formula, space group, system, theory, remark, result
Ca2Si, "Pnma, No. 62", lithium substituting for calcium (Li_Ca), ML-r²SCAN with HSE06 band edges, further charges may be stable, ε(0/-1) − Ev 0.00 eV
Cs2Cr3Fe3Cu8O18, P21/c, -, ML-HSE, -, optical dielectric constant 4.79
C2Ga2O7, "C2/c, No. 15", (10-1) face, ML-r²SCAN, -, ionisation energy 7.96 eV
W (100)–1L WSi2N4 interface, -, -, ML-r²SCAN+rVV10, -, unrelaxed interfacial cleavage energy 1.07 J/m^2
CuGa4, "Ccce, No. 68", -, ML-r²SCAN, -, direction-averaged coefficient of linear thermal expansion (CLTE) at 300 K 21.7 ppm/K
"AuGa/amorphous HfO2 stack, with 7 O/nm² at the interface", -, -, ML-r²SCAN, a learned potential made the glass, work of separation with slabs frozen at the interface geometry 3.41 J/m^2
MnCu6, Cmcm, "neutral Mn vacancy, Mn-rich", ML-r²SCAN, -, defect formation energy 1.26 eV
monoclinic Ba2O4Ti, -, chlorine substituting for oxygen (Cl_O), ML-HSE, further charges may be stable, ε(+1/0) − Ev 4.35 eV
N7Sc5TaTi8, "R-3m, No. 166", "neutral nitrogen vacancy (V_N), N-rich conditions", ML-r²SCAN, -, defect formation energy 4.53 eV
GaSbTe2, "Pnma, No. 62", "neutral tellurium vacancy (V_Te), Te-rich conditions", ML-r²SCAN, -, defect formation energy 1.70 eV
K2Se3Te, "P2_1/c, No. 14", -, ML-r²SCAN, -, conduction-band effective mass 1.26 m0
MgNiO2, "P-1, No. 2", -, ML-r²SCAN+U+rVV10, -, incompressibility 192 GPa
O3Tm, "Pmmn, No. 59", (001) face, ML-r²SCAN, -, surface energy σ 0.51 J/m^2
Fe (110)/α-MoB-type MoB (110), -, -, ML-r²SCAN+rVV10, this method failed a lab check, work of separation 4.35 J/m^2
BiCuO2, "Pnma, No. 62", "single Cu ↔ Bi site swap, charge: 0", ML-r²SCAN+rVV10, -, energy cost of swapping two nearby atoms 1.87 eV
Cs6KRb2Ta3Te4S8, P-421m, (201) surface, ML-r²SCAN+rVV10, -, ionisation energy 3.92 eV